# Estimates from a network trained on simulations for real and hypothetical materials (not calculations)

crystal  symmetry  case  functional  result
ZnHgMg2S4  I-42m, No. 121  for T = 300 K  ML-r2SCAN  isotopically pure lattice thermal conductivity 4 W/(m K)
Fe2Si2Ge3As7P  C2/c, No. 15  -  ML-r2SCAN  mean lattice thermal conductivity with one isotope of each element at 300 K by the Boltzmann equation in r2SCAN 18 W/(m K)
Nb3TaHf4O16  P1, No. 1  for T = 300 K  ML-r2SCAN+U  isotopically pure lattice thermal conductivity 8 W/(m K)
wurtz-kesterite ZnCu2GeS4  -  for T = 300 K  ML-r2SCAN  isotopically pure lattice thermal conductivity 8 W/(m K)
BaLi2GeO4  I-42m, No. 121  -  ML-r2SCAN+rVV10  mean lattice thermal conductivity with one isotope of each element at 300 K by the Boltzmann equation in r2SCAN 5 W/(m K)
W2V2Ca2Ba3O13  Cm, No. 8  for T = 300 K  ML-r2SCAN+U  isotopically pure lattice thermal conductivity 3 W/(m K)
Ca7BeMo8O32  P1  at 300 K  ML-r2SCAN  isotopically pure lattice thermal conductivity 1.8 W/(m K)
Ga9Rb2Cs  Pm, No. 6  -  ML-r2SCAN  mean lattice thermal conductivity with one isotope of each element at 300 K by the Boltzmann equation in r2SCAN 0.8 W/(m K)
MnGa2Se4  I-4  at 300 K  ML-r2SCAN  isotopically pure lattice thermal conductivity 7 W/(m K)
Ba2CdAs2  Cmc21  -  ML-r2SCAN  mean lattice thermal conductivity with one isotope of each element at 300 K by the Boltzmann equation in r2SCAN 1.5 W/(m K)
Ca3CO  Pnma  at 300 K  ML-r2SCAN  isotopically pure lattice thermal conductivity 4 W/(m K)
KNbS2  P63/mmc  at 300 K  ML-r2SCAN  isotopically pure lattice thermal conductivity 13 W/(m K)
Mo6HfTl8O24  C2/m, No. 12  temperature: 300  ML-r2SCAN  mean lattice thermal conductivity with one isotope of each element at 300 K by the Boltzmann equation in r2SCAN 0.5 W/(m K)
Cd3RbTeSe4  P213, No. 198  temperature: 300  ML-r2SCAN+rVV10  mean lattice thermal conductivity with one isotope of each element at 300 K by the Boltzmann equation in r2SCAN 0.4 W/(m K)
Ti5BaO11  P21/c, No. 14  -  ML-r2SCAN  mean lattice thermal conductivity with one isotope of each element at 300 K by the Boltzmann equation in r2SCAN 2.2 W/(m K)
CaO2  C2/c, No. 15  for T = 300 K  ML-r2SCAN  isotopically pure lattice thermal conductivity 12 W/(m K)
Th2N2Se  P-3m1, No. 164  -  ML-r2SCAN+rVV10  mean lattice thermal conductivity with one isotope of each element at 300 K by the Boltzmann equation in r2SCAN 19 W/(m K)
PdSrSe2O8  P21/c, No. 14  for T = 300 K  ML-r2SCAN  isotopically pure lattice thermal conductivity 1.4 W/(m K)
Fr6Ba6Ra3Sr3Bi6P4  P-1  temperature: 300  ML-r2SCAN  mean lattice thermal conductivity with one isotope of each element at 300 K by the Boltzmann equation in r2SCAN 0.3 W/(m K)
Pt2Cu2ZnCaO8  P-1, No. 2  for T = 300 K  ML-r2SCAN  isotopically pure lattice thermal conductivity 8 W/(m K)
Sn4AlGaRb2  C2, No. 5  temperature: 300  ML-r2SCAN  mean lattice thermal conductivity with one isotope of each element at 300 K by the Boltzmann equation in r2SCAN 0.8 W/(m K)
Sb2Si2O7  P-1, No. 2  temperature: 300  ML-r2SCAN  mean lattice thermal conductivity with one isotope of each element at 300 K by the Boltzmann equation in r2SCAN 1.5 W/(m K)
Fe5B4As3Pd3O26  P1  at 300 K  ML-r2SCAN+U  isotopically pure lattice thermal conductivity 10 W/(m K)
CaCu2(BO3)2  I-42m  at 300 K  ML-r2SCAN+U  isotopically pure lattice thermal conductivity 2.1 W/(m K)